Approximate values from a learned model for materials that may not exist (not simulated directly):

With ML-r²SCAN+rVV10, we obtain for tetragonal In2NaPSe2 in I-4m2, tetragonal a K0 of 41.5 GPa.